These calculated values have been blurred a little, so none is exact.

In approximate r2SCAN meta-GGA, the lowest energy found relative to the nearest pair (charge -4, 4.6 Å apart) associated with a carbon–strontium defect pair (C_O–Sr_Hf) in monoclinic HfO2 is about -0.78 eV.
The approximate r2SCAN+rVV10 with HSE06 band edges functional places the conduction offset (film less substrate) for cubic C (100) covered by hexagonal MoTe2 (0001) at about -3.56 eV.
With exchange and correlation described by approximate r2SCAN+rVV10 with HSE06 band edges, the hole barrier for cubic Pt (100)/orthorhombic Ta3N5 (023) (remark: this method failed a lab check: a barrier's change between two metals on one substrate) is about 1.8 eV.
[approximate r2SCAN meta-GGA] The migration barrier (in all three dimensions) for manganese hopping between interstitial positions in bixbyite Sc2O3 (q=+3, unpaired electrons: 4) is 1.12 eV.
At the approximate r2SCAN meta-GGA level, the segregation energy (from the interior of GaAs) for F_i at the Al0.25Ga0.75As/GaAs(001) heterointerface (0.78×10¹⁴ per cm²) is about -0.60 eV.
For Al substituting for Ge or Si at the interface between Si0.5Ge0.5 and the Ge(001) substrate (1.55×10¹⁴ per cm²) (remark: the alloy is an ordered stand-in), approximate HSE06 hybrid DFT gives the partition energy (inside Si0.5Ge0.5 less inside Ge) as about 0.27 eV.
In approximate r2SCAN meta-GGA, the shift of the band offsets (In0.25Ga0.75As less GaAs) associated with N in place of As at the interface of In0.25Ga0.75As on GaAs(001) (1.56×10¹⁴ per cm²) is 0.0 eV.
As for Sn for Si in plane 4 (site 1, with 2 Ge and 2 Si as neighbours) at a contact of amorphous Ti0.50(Si,Ge)0.50 on Si0.5Ge0.5, sample 13, the shift of the electron barrier with approximate r2SCAN (Ansatz, on VASP's structure) comes out at about 0.00 eV.
The approximate r2SCAN with HSE06 band edges electron barrier for a NbPd3/c-BN (001) Schottky junction (remark: this method failed its lab check) is about 3.17 eV.
[approximate r2SCAN with HSE06 band edges] The hole barrier for a MoSi2/Si (110) Schottky junction, with Ba segregated at the interface (remark: this method failed its lab check) is 0.79 eV.
The entry for cubic Au (110)/cubic Bi12SiO20 (110) (remark: this method failed a lab check: a barrier's change between two metals on one substrate) records the approximate r2SCAN+rVV10 with HSE06 band edges electron barrier as about 1.3 eV.
For a phosphorus–vacancy defect pair (P_Si–V_Si) in β-Si3N4 (remark: P_Si–v_Si(-5) may not be converged; P_Si–v_Si can rearrange into a lower defect; v_Si(-4) may not be converged; v_Si can rearrange into a lower defect), the binding energy (positive if they attract) (P_Si(-1) + v_Si(-4) → P_Si–v_Si(-5)) at the approximate HSE06 hybrid DFT level of theory is -0.3 eV.
Modelling a fluorine–hydrogen defect pair (F_O–H_i) in alpha-Al2O3 (R-3c) with approximate r2SCAN meta-GGA, one finds that the binding energy (positive if they attract) (F_O(+1) + H_i(+1) → F_O–H_i(+2)) is 0.2 eV.
For the metastable transition level below conduction band (0/-1) of C on O's site next to interstitial H in monoclinic ZrO2 (P21/c), approximate HSE06 hybrid DFT yields about 2.8 eV.
For reference, the approximate PBE0 transition level above valence band (+4/+2) for a hafnium–nitrogen defect pair (Hf_Al–N_O) in rhombohedral LaAlO3 (R-3c) (remark: Hf_Al–N_O(+4) has rearranged away from the named sites; Hf_Al–N_O(+4) may not be converged) is about 0.69 eV.
With exchange and correlation described by approximate r2SCAN meta-GGA, the metastable transition level above valence band (-1/-2) for a titanium–oxygen defect pair (Ti_Hf–O_i) in ferroelectric orthorhombic HfO2 is 1.39 eV.
